Machine-learning estimates, not calculations

Fm-3m PbS(100) on F-43m SiC(110)
functional: ML-predicted r2SCAN+rVV10
work of interfacial separation: 1.1 J m-2

C2/m Ni3Sn4(100) on Pm-3m HoRh(110)
functional: ML-predicted r2SCAN+rVV10
work of interfacial separation: 2.7 J m-2

CaTi<sub>2</sub>O<sub>4</sub>(001) [Cmcm] grown on V<sub>2</sub>C(110) [Pbcn]
functional: ML-predicted r2SCAN+rVV10
work of interfacial separation: 2.8 J m-2

Si<sub>3</sub>N<sub>4</sub>(0001) [P6<sub>3</sub>/m] grown on K<sub>2</sub>Se<sub>3</sub>(110) [Cmc2<sub>1</sub>]
functional: ML-predicted r2SCAN+rVV10
work of interfacial separation: 1.1 J m-2

ThRh<sub>3</sub>(110) [Pm-3m] grown on Bi<sub>2</sub>In<sub>4</sub>S<sub>9</sub>(001) [P2<sub>1</sub>/m]
functional: ML-predicted r2SCAN+rVV10
remark: this method failed a lab check: work of separation
work of interfacial separation: 2.8 J m-2

V<sub>2</sub>GaC(0001) [P6<sub>3</sub>/mmc] grown on Li(100) [Im-3m]
functional: ML-predicted r2SCAN+rVV10
work of interfacial separation: 2.1 J m-2

SrHfO<sub>3</sub>(001) (orthorhombic perovskite type) with a CuZn(110) overlayer
functional: ML-predicted r2SCAN+rVV10
remark: this method failed a lab check: a work of adhesion's change between two substrates
work of separation (WoS): 1.1 J m-2

CdF<sub>2</sub>(111) (fluorite type) with a Ni(001) overlayer
functional: ML-predicted r2SCAN+rVV10
remark: this method failed a lab check: a work of adhesion's change between two substrates
work of separation (WoS): 1 J m-2

GaPO<sub>4</sub>(01−12) (berlinite type) with a Pd(111) overlayer
functional: ML-predicted r2SCAN+rVV10
remark: this method failed a lab check: a work of adhesion's change between two substrates
work of separation (WoS): 1 J m-2

TaIr<sub>3</sub>(100) [Pm-3m] grown on PdAs<sub>2</sub>(100) [Pa-3]
functional: ML-predicted r2SCAN+rVV10
work of interfacial separation: 3.3 J m-2

Cu<sub>3</sub>PSe<sub>4</sub>(010) [Pmn2<sub>1</sub>] grown on PdF<sub>4</sub>(110) [Fdd2]
functional: ML-predicted r2SCAN+rVV10
work of interfacial separation: 1 J m-2

NiSb(0001) [P6<sub>3</sub>/mmc] grown on Li<sub>3</sub>Sb(111) [Fm-3m]
functional: ML-predicted r2SCAN+rVV10
remark: this method failed a lab check: work of separation
work of interfacial separation: 1.6 J m-2

Ta<sub>3</sub>B<sub>2</sub>(111) [P4/mbm] grown on SrAgP(10-12) [P6<sub>3</sub>/mmc]
functional: ML-predicted r2SCAN+rVV10
remark: this method failed a lab check: work of separation
work of interfacial separation: 2.3 J m-2

HfN(100) [Fm-3m] grown on Be(10-10) [P6<sub>3</sub>/mmc]
functional: ML-predicted r2SCAN+rVV10
work of interfacial separation: 2.5 J m-2

Al(100) [Fm-3m] grown on Ni<sub>2</sub>Ge(001) [Pnma]
functional: ML-predicted r2SCAN+rVV10
work of interfacial separation: 3.7 J m-2

YF<sub>3</sub>(111) (β-YF3 type) with a NiAl(110) overlayer
functional: ML-predicted r2SCAN+rVV10
remark: this method failed a lab check: a work of adhesion's change between two substrates
work of separation (WoS): 0.7 J m-2